Wherever a method is named below, the value is a machine-learned estimate of what it would give, not a calculation or measurement. Some random noise has been added.

Property: defect-defect binding energy; system: one Te atom in place of a host O atom with the S_i defect as its nearest neighbour in HfSiO4 (remark: all defects neutral); ML-HSE06 value: about 1.04 eV.
ML-r2SCAN predicts the dopant segregation energy for an extra Al atom between lattice sites where amorphous Zr0.6Tm0.4O1.54N0.17 meets Si(001) (remark: an idealized interface; a learned potential made the glass) to be about -7.23 eV.
The ML-HSE06 functional places the pair stabilization energy (energy saved by combining two neutral defects into a neutral complex) for the nearest-neighbour pair of the W_i defect and the Sc_i defect in bixbyite Sc2O3 at about -0.84 eV.
Note on bulk hexagonal BN containing a single Li atom replacing B and substitutional Y on the B site as nearest neighbours: complex binding energy (sum of the two neutral formation energies minus that of the neutral pair) with ML-HSE06 is about 2.3 eV.
If ML-r2SCAN+rVV10 is used for the Ru(0001)/Ti-ended tetragonal perovskite-type PbTiO3(100) interface after the addition of an amount of Mn equivalent to 0.85 ML (remark: this method failed a lab check: a work of adhesion's change between two substrates), the resulting relaxed work of adhesion is about 2.8 J/m².
The association energy (energy released on pairing, with all species neutral) obtained with ML-HSE06 for a single S atom replacing Si immediately neighbouring Y on the Si sublattice in SiGe is 1.5 eV.
Applied to the Bi_Si substitutional defect placed at the YGe-on-Si(110) interface (remark: an idealized interface), ML-r2SCAN gives the segregation energy (negative when the best interface site is more stable than a site inside the semiconductor) as -1.5 eV.
